ML estimates for known or invented materials (not calculations):

ZrNi2Zn (Fm-3m) / ML-r²SCAN / cohesive energy: 4.51 eV/atom